Estimated by a model fitted to DFT

Task: estimate the ML-predicted HSE06 result for a nearest-neighbor pair of an extra, interstitial Hf atom and a La atom occupying a Hf site in monoclinic HfO2 (remark: shallow levels aren't counted).
Answer: -1/-2 thermodynamic level below the CBM 0.23 eV

Task: estimate the estimated HSE06 result for the first-neighbour pair formed by the Ti_Si substitutional defect and Ca on the Si sublattice in 4H-SiC.
Answer: pair binding energy at total charge -2 0.18 eV

Q: What does ML-predicted HSE06 give for a complex of the Si_O substitutional defect and the H interstitial at nearest-neighbour separation in β-Ga2O3?
A: The energy released by the reaction Si_O(-2) + H_i(+1) → Si_O–H_i(-1) is 1.83 eV.